Compound; Functional; Remark; Energy of formation [eV per atom]
amorphous Ga58Mo15Sc14Ti13 oxide; ML-r2SCAN+rVV10; a learned potential made the glass; -2.5